# Properties predicted by machine learning for real and hypothetical materials (not calculations)

- interface of AlAs with InP, coherently strained to (110)-oriented In0.875Al0.125As: ML-HSE06 + SOC (remark: this method failed a lab check) conduction band offset of InP with respect to AlAs -0.5 eV